Estimates from a network trained on simulations for possibly hypothetical materials (not calculations).

[ML-r2SCAN meta-GGA] ScRuAuZn (space group Pmmm): resistivity times mean free path = 27.4 ×10⁻¹⁶ Ω m²
[ML-r2SCAN+rVV10] LaGdZnBi2Sb2 (space group I212121): resistivity times mean free path = 49.1 ×10⁻¹⁶ Ω m²
[ML-r2SCAN meta-GGA] Au2Cu15Y2 (space group R-3m, no. 166): resistivity times mean free path = 13.3 ×10⁻¹⁶ Ω m²
[ML-r2SCAN meta-GGA] SnCu3Pd4 (space group P4/mmm, no. 123): resistivity times mean free path = 13.1 ×10⁻¹⁶ Ω m²
[ML-r2SCAN meta-GGA] Ir3BaO6 (space group Cmcm, no. 63): resistivity times mean free path = 41.6 ×10⁻¹⁶ Ω m²
[ML-r2SCAN meta-GGA] AuIrCa2C (space group P4/mmm, no. 123): resistivity times mean free path = 17.1 ×10⁻¹⁶ Ω m²
[ML-r2SCAN meta-GGA] VSiSn8Au4 (space group C2/m, no. 12): resistivity times mean free path = 28.4 ×10⁻¹⁶ Ω m²
[ML-r2SCAN meta-GGA] Al4ScZn3Sr2 (space group P-4m2, no. 115): resistivity times mean free path = 18.9 ×10⁻¹⁶ Ω m²
[ML-r2SCAN meta-GGA] FeVLa2C (space group P4/mmm, no. 123): resistivity times mean free path = 25.0 ×10⁻¹⁶ Ω m²
[ML-r2SCAN meta-GGA] W3Au2Ga2 (space group R-3m): resistivity times mean free path = 15.7 ×10⁻¹⁶ Ω m²
[ML-r2SCAN meta-GGA] PtCa2Ge2 (space group C2/m, no. 12): resistivity times mean free path = 25.6 ×10⁻¹⁶ Ω m²
[ML-r2SCAN meta-GGA] IrCo9Sc3S14 (space group P42/mmc, no. 131): resistivity times mean free path = 70 ×10⁻¹⁶ Ω m²
[ML-r2SCAN meta-GGA] Ca2Ta3P3Pd7 (space group P4/mmm, no. 123): resistivity times mean free path = 20.7 ×10⁻¹⁶ Ω m²
[ML-r2SCAN meta-GGA] MgPtGaGe2 (space group I-4m2): resistivity times mean free path = 18.8 ×10⁻¹⁶ Ω m²
[ML-r2SCAN meta-GGA] Pt2Pd3Ag (space group P6/mmm, no. 191): resistivity times mean free path = 8.2 ×10⁻¹⁶ Ω m²
[ML-r2SCAN meta-GGA] V7Ti6 (space group R-3m, no. 166): resistivity times mean free path = 14.8 ×10⁻¹⁶ Ω m²
[ML-r2SCAN meta-GGA] Ag16Cu2Al4Sc3Ge2 (space group C2/m, no. 12): resistivity times mean free path = 18.9 ×10⁻¹⁶ Ω m²
[ML-r2SCAN meta-GGA] CuFe3 (space group Cmmm): resistivity times mean free path = 8.3 ×10⁻¹⁶ Ω m²
[ML-r2SCAN+rVV10] Si2WS6 (space group C2/m, no. 12): resistivity times mean free path = 115 ×10⁻¹⁶ Ω m²
[ML-r2SCAN+U+rVV10] Cu2VF6 (space group C2/c): resistivity times mean free path = 120 ×10⁻¹⁶ Ω m²
[ML-r2SCAN meta-GGA] SnMg7As2 (space group P-42m, no. 111): resistivity times mean free path = 35.3 ×10⁻¹⁶ Ω m²
[ML-r2SCAN meta-GGA] Cu3Zn9Zr4Hf2 (space group P4mm, no. 99): resistivity times mean free path = 22.0 ×10⁻¹⁶ Ω m²
[ML-r2SCAN+rVV10] BaGa2BiTi (space group P21/m): resistivity times mean free path = 44.2 ×10⁻¹⁶ Ω m²
[ML-r2SCAN meta-GGA] Ca6Pd2Ag (space group P-31m): resistivity times mean free path = 26.7 ×10⁻¹⁶ Ω m²
[ML-r2SCAN meta-GGA] PtCuAg4 (space group C2/m): resistivity times mean free path = 10.6 ×10⁻¹⁶ Ω m²
[ML-r2SCAN meta-GGA] BaPtRhGa2 (space group I-4m2): resistivity times mean free path = 18.9 ×10⁻¹⁶ Ω m²
[ML-r2SCAN meta-GGA] Hg2Nb2TeSe6 (space group Pm, no. 6): resistivity times mean free path = 209 ×10⁻¹⁶ Ω m²
[ML-r2SCAN meta-GGA] Si2GaSr5 (space group Pbam, no. 55): resistivity times mean free path = 77 ×10⁻¹⁶ Ω m²
[ML-r2SCAN meta-GGA] Au4Ga8In2Ca6Sr3 (space group P-6m2, no. 187): resistivity times mean free path = 24.0 ×10⁻¹⁶ Ω m²
[ML-r2SCAN meta-GGA] Re5Mo3 (space group Cmmm, no. 65): resistivity times mean free path = 6.6 ×10⁻¹⁶ Ω m²
[ML-r2SCAN+rVV10] La8Mg3AsTe4 (space group R-3m): resistivity times mean free path = 39.2 ×10⁻¹⁶ Ω m²
[ML-r2SCAN meta-GGA] Sn3Ag4MgBa2 (space group P-4m2, no. 115): resistivity times mean free path = 20.7 ×10⁻¹⁶ Ω m²